Neural-network predictions for known or invented materials

crystal & functional & spacing [Å] \\
\hline
N-terminated ε-Fe2N-structured Ta$_2$N($\bar{1}$2$\bar{1}$1)/W(110) interface & ML-r2SCAN+rVV10 & 1.40 \\
monazite-structured LaPO$_4$(010)/Be(0001) interface & ML-r2SCAN+rVV10 & 2.05 \\